Surrogate-model predictions

Within ML-predicted r²SCAN+rVV10, CuInSe<sub>2</sub>(110) (I-42d) grown on BaTiO<sub>3</sub>(110) (P4mm) is found to have a work of separation per unit area of 1.04 J/m².